Machine-learning estimates, not calculations

At the estimated r2SCAN+rVV10 level, KAuO$_2$(001) [Pmmm] with a Rh$_2$P(111) [Fm-3m] overlayer (remark: this method failed a lab check: work of separation) shows an interface separation energy of 0.43 J m⁻².